Estimates, from a fitted model

# ML-estimated Debye temperature [K]; ML-estimated bulk modulus B [GPa]
ZrVTiScNb, 250 94
AlN0.99O0.01, 960 212
ReCoCa2O6, 450 171
Mn4DyH2Ge6, 450 117
BeMn2P2, 460 90
CuV2Ba3O9 (P-3m1), 340 84
Au2Pt, 200 209
Sc2Rh0.99Au0.01Ta6, 250 160
Ba3Si2Sb3.76P0.24, 200 35.1
CoLaSi2, 410 111
Zr3SrTe6S, 200 40.4
LiC2Te3.89S0.11, 140 14.1
Sc2.94Er0.06In, 300 67
As2TeRh, 280 108
Pr4ZrRu, 170 51
FeTmAsO, 300 103
Er4Ge6Ir7, 290 179
Li2Zr2CoSi2Ir, 420 147
AlZnCe, 280 62
Nb0.82Hf0.18 (Im-3m), 230 151
NiO6RuSr3 (R-3c), 370 125
MgBi2, 140 37.7
CoCrBaAs2, 280 66
Al7B3, 590 110